Task: estimate the ML-HSE06+SOC result for the In$_{0.125}$Ga$_{0.875}$As$_{0.1875}$Sb$_{0.8125}$/In$_{0.75}$Al$_{0.25}$Sb heterojunction, pseudomorphic on GaSb(001) (remark: this method failed a lab check).
Answer: hole barrier from the first layer into the second -0.17 eV